# Predictions of a model fitted to DFT for known or invented materials

* zinc titanium oxide Zn2Ti3O8 in P-1: ML-r2SCAN incompressibility 159 GPa
* Pt18Ir2Ti3Zr3Ba2 in I4mm: ML-r2SCAN predicted band gap E_g 0.00 eV
* yttrium rhodium antimonide YRh5Sb2 in Immm, (1 1 0) slab: ML-r2SCAN work function Φ 4.14 eV
* Ti8Mo3As12Ru in Pm: ML-r2SCAN incompressibility 137 GPa
* Mn-V-Au compound Mn2VAu in P42/mmc: ML-r2SCAN incompressibility 111 GPa
* lanthanum beryllium aluminum sulfide La3BeAlS7 in P63, (10-10) slab, from the bulk band edges: ML-HSE06 E_vac − E_VBM 5.78 eV
* ZnGe4O9 in P321, Zn diffusing interstitially, ion charge: 2, path: the easiest: ML-r2SCAN on a learned potential's paths E_m 0.83 eV
* Ta5Mn3Fe3W5 in Pnma, (110) surface: ML-r2SCAN work function Φ 4.39 eV